Task: estimate the ML-r²SCAN result for Zr2Cd (space group I4/mmm, #139).
Answer: ratio of bulk modulus to shear modulus 2.63

Q: What does ML-r²SCAN give for MgNi4P3 (space group P4/mmm, #123)?
A: The ratio of bulk modulus to shear modulus is 2.83.

Task: estimate the ML-r²SCAN result for YN (space group P63mc).
Answer: ratio of bulk modulus to shear modulus 3.27

Task: estimate the ML-r²SCAN result for Y3Ni2Rh (space group P4/mmm, #123).
Answer: ratio of bulk modulus to shear modulus 2.50

Q: What does ML-r²SCAN give for Nb2NiCo3 (space group P63/mmc, #194)?
A: The ratio of bulk modulus to shear modulus is 2.64.

Task: estimate the ML-r²SCAN result for Ca3Zn10Mo2Pd9 (space group Pm-3m).
Answer: ratio of bulk modulus to shear modulus 2.79

Q: What does ML-r²SCAN give for Ag4IrCu3 (space group P-3m1, #164)?
A: The ratio of bulk modulus to shear modulus is 3.32.

Q: What does ML-r2SCAN+U give for Ca5MnO6 (space group C2/m)?
A: The ratio of bulk modulus to shear modulus is 1.60.

Task: estimate the ML-r²SCAN result for VMo2B4 (space group Immm, #71).
Answer: ratio of bulk modulus to shear modulus 1.40

Q: What does ML-r²SCAN give for Pd7AgP2 (space group I4/mmm, #139)?
A: The ratio of bulk modulus to shear modulus is 3.82.

Task: estimate the ML-r²SCAN result for LaFeZn5 (space group P4/mmm).
Answer: ratio of bulk modulus to shear modulus 1.99

Task: estimate the ML-r²SCAN result for YZrRh4 (space group P4/mmm, #123).
Answer: ratio of bulk modulus to shear modulus 2.44

Q: What does ML-r²SCAN give for Ba6NiPtAu2 (space group R3, #146)?
A: The ratio of bulk modulus to shear modulus is 2.30.

Task: estimate the ML-r²SCAN result for K3PrNb4O13 (space group C2).
Answer: ratio of bulk modulus to shear modulus 1.96

Task: estimate the ML-r²SCAN result for Tl2V4CuBS10 (space group Pnc2, #30).
Answer: ratio of bulk modulus to shear modulus 1.70

Q: What does ML-r2SCAN+U give for CaLaCrWO6 (space group Pc)?
A: The ratio of bulk modulus to shear modulus is 2.42.

Task: estimate the ML-r²SCAN result for Y2AgBi4 (space group P-4m2).
Answer: ratio of bulk modulus to shear modulus 2.35

Task: estimate the ML-r²SCAN result for BaAg2SnS4 (space group I222, #23).
Answer: ratio of bulk modulus to shear modulus 2.44

Task: estimate the ML-r2SCAN+rVV10 result for Mn2Al5SiMoRh2 (space group Cm, #8).
Answer: ratio of bulk modulus to shear modulus 1.77

Task: estimate the ML-r²SCAN result for MgCdSb2 (space group P212121, #19).
Answer: ratio of bulk modulus to shear modulus 2.07

Q: What does ML-r2SCAN+rVV10 give for Ag3TaSe2O2 (space group Cmm2)?
A: The ratio of bulk modulus to shear modulus is 3.29.

Q: What does ML-r2SCAN+U give for Sr3MgGa4O12 (space group Im-3)?
A: The ratio of bulk modulus to shear modulus is 2.26.

Q: What does ML-r²SCAN give for ScNi12B6 (space group R-3m, #166)?
A: The ratio of bulk modulus to shear modulus is 2.23.

Q: What does ML-r²SCAN give for TiNi4 (space group I4/m, #87)?
A: The ratio of bulk modulus to shear modulus is 2.54.